Surrogate-model predictions for real and hypothetical materials.

When the gold ruthenium nitride AuRu2N2 (I4/mmm) is calculated with ML-r2SCAN, the B_0 is 238 GPa.